1. P63/mmc MoTe2(0001) on Fm-3m NaI(110): ML-r2SCAN+rVV10 with HSE06 band edges valence offset (film less substrate) 1.09 eV
2. WS2(0001)/Cs2ZrCl6(111) junction: ML-r2SCAN+rVV10 with HSE06 band edges valence offset (film less substrate) 2.46 eV
3. PtS2(0001)/SrAl4O7(100) junction: ML-r2SCAN+rVV10 with HSE06 band edges valence offset (film less substrate) 0.63 eV
4. Nd2O2Se(01-11)/La3TaO7(100) junction, coincidence cell 3: ML-r2SCAN+rVV10 with HSE06 band edges (remark: 4f levels left out) valence offset (film less substrate) 1.06 eV
5. SrZnF4(101)/GaAs(100) junction, coincidence cell 2: ML-r2SCAN+rVV10 with HSE06 band edges valence offset (film less substrate) -5.31 eV
6. Immm CsS(011) on P-4m2 AlGaAs2(112) [zincblende (110)]: ML-r2SCAN+rVV10 with HSE06 band edges valence offset (film less substrate) 0.34 eV
7. Mg2Ge(111)/monoclinic ZrO2(11-1) junction: ML-r2SCAN+rVV10 with HSE06 band edges valence offset (film less substrate) 4.59 eV
8. SiO2(001) [P4_12_12]/Ba3Nb2O8(01-12) junction: ML-r2SCAN+rVV10 with HSE06 band edges valence offset (film less substrate) -1.38 eV
9. cubic C(100)/TiS3(10-1) junction: ML-r2SCAN+rVV10 with HSE06 band edges valence offset (film less substrate) -0.82 eV
10. P2/c ScTaO4(110) on I-42m Ag2ZnSnS4(103): ML-r2SCAN+rVV10 with HSE06 band edges valence offset (film less substrate) -2.68 eV
11. SrS(100)/MgTe(10-10) junction: ML-r2SCAN+rVV10 with HSE06 band edges valence offset (film less substrate) -0.79 eV
12. R32 Ga7Te10(01-12) on Ia-3 Dy2O3(110): ML-r2SCAN+rVV10 with HSE06 band edges (remark: 4f levels left out) valence offset (film less substrate) 2.27 eV
13. Fd-3m Si(100) on Pnma SrCO3(101): ML-r2SCAN+rVV10 with HSE06 band edges valence offset (film less substrate) 3.78 eV
14. GdVO4(100)/AgAlSe2(110) junction, coincidence cell 2: ML-r2SCAN+rVV10 with HSE06 band edges (remark: 4f levels left out) valence offset (film less substrate) -3.07 eV
15. CuGaO2(01-12)/rhombohedral GeTe(11-20) junction, coincidence cell 2: ML-r2SCAN+rVV10 with HSE06 band edges valence offset (film less substrate) -1.15 eV
16. Pnnm FeP2(010) on P21/m HfSe3(001): ML-r2SCAN+rVV10 with HSE06 band edges valence offset (film less substrate) -0.62 eV
17. Ba3V2O8(01-12)/InVO4(112) junction: ML-r2SCAN+rVV10 with HSE06 band edges valence offset (film less substrate) 0.47 eV
18. AlP(100)/BaSe(100) junction: ML-r2SCAN+rVV10 with HSE06 band edges valence offset (film less substrate) 0.69 eV
19. Pm-3m LaAlO3(110) on Pm-3m BaSnO3(110): ML-r2SCAN+rVV10 with HSE06 band edges valence offset (film less substrate) 0.40 eV
20. MgCl2(0001)/MgO(100) junction: ML-r2SCAN+rVV10 with HSE06 band edges valence offset (film less substrate) -2.88 eV
21. CdZnTe2(001) [zincblende (100)]/CsAu(100) junction: ML-r2SCAN+rVV10 with HSE06 band edges valence offset (film less substrate) 0.02 eV
22. AlInP2(112) [zincblende (110)]/BeS(110) junction, coincidence cell 2: ML-r2SCAN+rVV10 with HSE06 band edges valence offset (film less substrate) 1.38 eV
23. ZnPtF6(01-12)/ScAlN2(110) [wurtzite (10-10)] junction: ML-r2SCAN+rVV10 with HSE06 band edges valence offset (film less substrate) -2.02 eV
24. Cmce Ta3I7(110) on P63mc ZnO(11-20), fit 2: ML-r2SCAN+rVV10 with HSE06 band edges valence offset (film less substrate) 1.22 eV